{"formula": "HfZr4Mn7Ge4", "sg": "C2/m", "xc": "ML-DFT-r2SCAN", "interband ε2 (0.5 eV)": 61}
{"formula": "Mg4Co2Ga3", "sg": "P-1", "xc": "ML-DFT-r2SCAN", "interband ε2 (0.5 eV)": 55}
{"formula": "Al2Hf3N5", "sg": "Pma2", "xc": "ML-DFT-r2SCAN", "interband ε2 (0.5 eV)": 14.4}
{"formula": "Pt2AsSe3", "sg": "P1", "xc": "ML-r2SCAN+rVV10", "interband ε2 (0.5 eV)": 11.4}
{"formula": "Mn2TiSn", "sg": "Fm-3m", "xc": "ML-DFT-r2SCAN", "interband ε2 (0.5 eV)": 31.5}
{"formula": "Sc2RhPt3Ge4", "sg": "P-4m2", "xc": "ML-DFT-r2SCAN", "interband ε2 (0.5 eV)": 35.1}
{"formula": "Cu4Al3Ga2", "sg": "C2/m", "xc": "ML-DFT-r2SCAN", "interband ε2 (0.5 eV)": 73}
{"formula": "CaAu3As", "sg": "Cmcm", "xc": "ML-DFT-r2SCAN", "interband ε2 (0.5 eV)": 48}
{"formula": "SrRhAs", "sg": "I41md", "xc": "ML-DFT-r2SCAN", "interband ε2 (0.5 eV)": 42.4}
{"formula": "CaRh5As2", "sg": "Immm", "xc": "ML-DFT-r2SCAN", "interband ε2 (0.5 eV)": 58}
{"formula": "Hf16AlFe3Au4", "sg": "P2", "xc": "ML-DFT-r2SCAN", "interband ε2 (0.5 eV)": 72}
{"formula": "TiPt2Zn", "sg": "I4/mmm", "xc": "ML-DFT-r2SCAN", "interband ε2 (0.5 eV)": 44.9}
{"formula": "Zr2Co2CuSi3Sn4", "sg": "Cmcm", "xc": "ML-DFT-r2SCAN", "interband ε2 (0.5 eV)": 44.2}
{"formula": "Sc3Pd2Ge4", "sg": "C2/m", "xc": "ML-DFT-r2SCAN", "interband ε2 (0.5 eV)": 49}
{"formula": "Sr3Ir3In8", "sg": "Immm", "xc": "ML-DFT-r2SCAN", "interband ε2 (0.5 eV)": 60}
{"formula": "TiPdAu6", "sg": "C2/m", "xc": "ML-DFT-r2SCAN", "interband ε2 (0.5 eV)": 64}
{"formula": "CuGe2NP4", "sg": "I-42m", "xc": "ML-DFT-r2SCAN", "interband ε2 (0.5 eV)": 4.6}
{"formula": "Ni2TiAuO", "sg": "P4/mmm", "xc": "ML-DFT-r2SCAN", "interband ε2 (0.5 eV)": 35.3}
{"formula": "YRu2Au8", "sg": "C2/m", "xc": "ML-DFT-r2SCAN", "interband ε2 (0.5 eV)": 74}
{"formula": "ScOs2O6", "sg": "P21/c", "xc": "ML-DFT-r2SCAN", "interband ε2 (0.5 eV)": 26.6}
{"formula": "Nd2GdAlO", "sg": "P4/mmm", "xc": "ML-DFT-r2SCAN", "interband ε2 (0.5 eV)": 18.5}
{"formula": "YGe8BC6", "sg": "R-3m", "xc": "ML-DFT-r2SCAN", "interband ε2 (0.5 eV)": 2.91}
{"formula": "Ba2AgAl2", "sg": "C2/c", "xc": "ML-DFT-r2SCAN", "interband ε2 (0.5 eV)": 38.0}
{"formula": "Ba2Co4ZnHf3", "sg": "P-4m2", "xc": "ML-DFT-r2SCAN", "interband ε2 (0.5 eV)": 47}